Estimated by a model fitted to DFT

P63mc ZnO(10-10) on R-3m SrZrN2(10-14) was studied in ML-estimated r2SCAN+rVV10, where its work of separation (WoS) equals 1.41 J m⁻². a monoclinic NbTe2(20-1)/bcc Ta(110) junction was studied in ML-estimated r2SCAN+rVV10, where its work of separation (WoS) equals 2.06 J m⁻². Within ML-estimated r2SCAN+rVV10, a cubic FeRh(100)/α-Ti3AlC2(0001) junction is found to have a work of separation (WoS) of 4.04 J m⁻². Within ML-estimated r2SCAN+rVV10, a tetragonal TaTe4(110)/cubic Ba3SnO(110) junction is found to have a work of separation (WoS) of 1.23 J m⁻². Within ML-estimated r2SCAN+rVV10, an α-Ti3SiC2(0001)/fcc Pt(111) junction is found to have a work of separation (WoS) of 6.13 J m⁻². a cubic Sc2O3(100)/cubic PbTe(100) junction was studied in ML-estimated r2SCAN+rVV10, where its work of separation (WoS) equals 0.96 J m⁻². Fm-3m Cu(111) on C2/c MgGeO3(110) was studied in ML-estimated r2SCAN+rVV10 (remark: this method failed a lab check: work of separation), where its work of separation (WoS) equals 0.82 J m⁻². Within ML-estimated r2SCAN+rVV10, a monoclinic Hf2Te(100)/tetragonal Nb3Si(110) junction is found to have a work of separation (WoS) of 3.04 J m⁻². a tetragonal TiAl(101)/B2 ErMg(100) junction was studied in ML-estimated r2SCAN+rVV10, where its work of separation (WoS) equals 2.53 J m⁻². P6/mmm NbB2(11-20) on Fm-3m Ag(100) was studied in ML-estimated r2SCAN+rVV10, where its work of separation (WoS) equals 2.51 J m⁻². a monoclinic TaTe2(20-1)/orthorhombic ScSi(010) junction was studied in ML-estimated r2SCAN+rVV10, where its work of separation (WoS) equals 1.18 J m⁻². Within ML-estimated r2SCAN+rVV10, a D03 Fe3Si(110)/hexagonal Sr(10-11) junction is found to have a work of separation (WoS) of 1.81 J m⁻².